Learned estimates of DFT results for known or invented materials (not calculations)

Pm-3m FeRh(100) on Pm-3m MgPd(111)
functional: ML-r²SCAN+rVV10
work function of the film minus that of the substrate: -0.1 eV

anti-ThCr2Si2-type La2BiO2(103)/cementite-type Cr3C(010), lattice match 2
functional: ML-r²SCAN+rVV10
work function of the film minus that of the substrate: -1.0 eV

tetragonal Sn(101)/cubic NiAl(110)
functional: ML-r²SCAN+rVV10
work function of the film minus that of the substrate: -0.7 eV

Pnma TiSi(210) on Fd-3m YRh2(111)
functional: ML-r²SCAN+rVV10
work function of the film minus that of the substrate: 0.9 eV

trigonal Sb2Te(0001)/tetragonal Mo5Si3(100)
functional: ML-r²SCAN+rVV10
work function of the film minus that of the substrate: 0.1 eV

face-centered cubic Au(111)/MgCu2-type HfMo2(111)
functional: ML-r²SCAN+rVV10
work function of the film minus that of the substrate: 0.7 eV

tetragonal MnIr(112)/L12 NbRh3(110)
functional: ML-r²SCAN+rVV10
work function of the film minus that of the substrate: 0.1 eV

antifluorite Ir2P(100)/fcc Cu(110), lattice match 3
functional: ML-r²SCAN+rVV10
work function of the film minus that of the substrate: 0.6 eV

tetragonal TiSb2(110)/trigonal Ti2O(01-11)
functional: ML-r²SCAN+rVV10
work function of the film minus that of the substrate: 1.1 eV

hexagonal Cr2AlC(0001)/hexagonal Mg(10-11), lattice match 3
functional: ML-r²SCAN+rVV10
work function of the film minus that of the substrate: 0.9 eV

body-centered cubic Nb(110)/tetragonal WSi2(001)
functional: ML-r²SCAN+rVV10
work function of the film minus that of the substrate: 0.1 eV

cubic TiW(100) [bcc (100)]/tetragonal Nb5Se4(110)
functional: ML-r²SCAN+rVV10
work function of the film minus that of the substrate: 0.0 eV

hexagonal Pt2Si3(0001)/cubic V3Sn(110)
functional: ML-r²SCAN+rVV10
work function of the film minus that of the substrate: 0.5 eV

monoclinic ZrTe3(001)/WC-type ZrTe(10-10)
functional: ML-r²SCAN+rVV10
work function of the film minus that of the substrate: 0.2 eV

GdFeO3-type SrRuO3(010)/monoclinic HfTe3(001)
functional: ML-r²SCAN+rVV10
work function of the film minus that of the substrate: -0.4 eV

P63/mmc Mg(0001) on I4/mmm In(110)
functional: ML-r²SCAN+rVV10
work function of the film minus that of the substrate: -0.2 eV